Machine-learning estimates for known or invented materials (not first-principles results):

## orthorhombic SrCaGe(001) on a trigonal ZrSe$_{2}$(0001) substrate
ML-r2SCAN+rVV10 results
remark: this method failed a lab check
work of separation: 1.01 J/m²

## TiN(001) on BeAl2O4(101) (olivine structure)
ML-r2SCAN+rVV10 results
remark: this method failed a lab check
work of separation: 1.32 J/m²

## cubic MgPd(100) contact to monoclinic AlGa$_{3}$N$_{4}$(010) [wurtzite (11-20)]
ML-r2SCAN+rVV10 with HSE06 band edges results
remark: this method failed a lab check
electron barrier: 1.64 eV

## Pu5CrGa4FeCo in C2
ML-DFT (r2SCAN) results
bulk modulus: 73 GPa

## α-Mn-type Re$_{24}$Mo$_{5}$
ML-DFT (r2SCAN) results
plasma frequency: 2.11 eV

## Ag2GaInSe4 in I-4
ML-r2SCAN+rVV10 results
remark: without LO-TO splitting
highest zone-center phonon: 247 cm-1

## LiTaAs2 in P63/mmc
ML-r2SCAN+rVV10 results
bulk modulus: 82 GPa

## PbMn2F6 in P-31m
ML-DFT (r2SCAN) results
estimated band gap: 2.86 eV

## InAs/In$_{0.25}$Al$_{0.1875}$Ga$_{0.5625}$As$_{0.25}$Sb$_{0.75}$ interface on a (001) Al$_{0.3125}$Ga$_{0.6875}$Sb substrate
ML-HSE06 + SOC results
remark: this method failed a lab check
hole barrier from the first layer into the second: -0.40 eV

## Mg$_{4}$Ni in No. 71
ML-r2SCAN+rVV10 results
estimated band gap: 0.00 eV

## RbMgF3 in Cmmm
ML-r2SCAN, quasi-harmonic to first order results
mean linear thermal expansion at 300 K by r2SCAN: 21.5 10⁻⁶/K

## ZnPt8 in I4/mmm, (101) surface
ML-DFT (r2SCAN) results
work function: 5.19 eV

## TbSrRbCl$_{6}$ in No. 163
ML-r2SCAN+rVV10 results
hole mass: 8.9 m_e

## (011)-oriented Rb$_{2}$Se$_{5}$ surface in No. 19, from the bulk band edges
ML-hybrid DFT (HSE06) results
ionization potential: 4.77 eV

## (100)-oriented H$_{19}$C$_{19}$N$_{3}$O$_{5}$ surface in No. 14
ML-r2SCAN+rVV10 results
surface energy: 0.13 J/m2

## I4/mcm Hf2Si(001) on R-3m Bi2Te2Se(0001)
ML-r2SCAN+rVV10 results
remark: this method failed a lab check
work of separation: 2.19 J/m²

## (101)-oriented Pt$_{2}$ZrP$_{2}$ surface in No. 139
ML-DFT (r2SCAN) results
surface energy: 0.57 J/m2

## orthorhombic Ca$_{2}$Sn(100)/rhombohedral MoS$_{2}$(0001) interface
ML-r2SCAN+rVV10 with HSE06 band edges results
valence offset (film less substrate): 1.25 eV

## hexagonal BeO(10$\bar{1}$0)/tetragonal BaTiO$_{3}$(110) interface
ML-r2SCAN+rVV10 with HSE06 band edges results
valence offset (film less substrate): -0.15 eV

## BaCo2Si2 in I4/mmm, (001) surface
ML-DFT (r2SCAN) results
work function: 1.36 eV

## (010)-oriented Zn$_{3}$AuZr$_{4}$ surface in No. 25
ML-DFT (r2SCAN) results
adsorption energy of H by r2SCAN: -1.03 eV

## β-Al0.25In0.5Ga1.25O3/β-Al1.25Ga0.75O3 on β-Ga2O3(001)
an ML model of a dielectric-dependent hybrid + SOC results
remark: this method failed a lab check
electron barrier from the first layer into the second: 1.28 eV

## Zn2IrSb in P63/mmc
ML-hybrid DFT (HSE06) results
estimated band gap: 0.00 eV

## Hf$_{5}$ZrN$_{4}$ in No. 12
ML-DFT (r2SCAN) results
bulk modulus: 210 GPa